Surrogate-model predictions

{"compound": "SrNb4O6(001) [P4/mmm]/NiAl(110) [Pm-3m]", "method": "surrogate r2SCAN+rVV10", "work of separation [J/m²]": 1.5}
{"compound": "Imm2 Cu2SnTe3(101) on Pm-3m YbIn(100)", "method": "surrogate r2SCAN+rVV10", "work of separation [J/m²]": 1.53}
{"compound": "Fe3Al(100) [Fm-3m]/Fe(100) [Im-3m]", "method": "surrogate r2SCAN+rVV10", "work of separation [J/m²]": 6.46}
{"compound": "MoO2(100) [P21/c]/PtGe2(010) [Pnnm]", "method": "surrogate r2SCAN+rVV10", "work of separation [J/m²]": 1.16}
{"compound": "Pm-3m NdZn(110) on Fm-3m Cu(110)", "method": "surrogate r2SCAN+rVV10", "work of separation [J/m²]": 2.79}
{"compound": "TiAlN2(001) [P4/mmm] [rock salt (100)]/Ru4Si3(001) [Pnma]", "method": "surrogate r2SCAN+rVV10", "work of separation [J/m²]": 2.95}
{"compound": "PtIn2(111) [Fm-3m]/La2O2S(0001) [P-3m1]", "method": "surrogate r2SCAN+rVV10", "remark": "this method failed a lab check: work of separation", "work of separation [J/m²]": 0.65}
{"compound": "NdPt2(110) [Fd-3m]/AgBr(100) [Fm-3m]", "method": "surrogate r2SCAN+rVV10", "remark": "this method failed a lab check: work of separation", "work of separation [J/m²]": 1.52}
{"compound": "P63/mmc Mg(10-11) on Pbcn V2C(110)", "method": "surrogate r2SCAN+rVV10", "work of separation [J/m²]": 2.46}
{"compound": "Nb2AlC(10-10) [P63/mmc]/MoTe2(001) [P21/m]", "method": "surrogate r2SCAN+rVV10", "work of separation [J/m²]": 1.01}
{"compound": "NiSb2(010) [Pnnm]/YH2(111) [Fm-3m]", "method": "surrogate r2SCAN+rVV10", "work of separation [J/m²]": 1.38}
{"compound": "MoTe2(0001) [P63/mmc]/KCuO2(110) [Cmcm]", "method": "surrogate r2SCAN+rVV10", "work of separation [J/m²]": 0.24}